Pb5(VO4)3I (P6_3/m); ML-r2SCAN; predicted spin-orbit-corrected direct band-gap energy 2.6 eV
Ge2H12Br4HgN2O (P2_1/m); ML-r2SCAN+rVV10; predicted spin-orbit-corrected direct band-gap energy 2.6 eV
BaMgSbF (P4/nmm); ML-GW (G0W0 from r2SCAN); predicted spin-orbit-corrected direct band-gap energy 2.1 eV
Li2Ag3Hg3TeBr15 (P-31m); ML-r2SCAN+rVV10; predicted spin-orbit-corrected direct band-gap energy 1.3 eV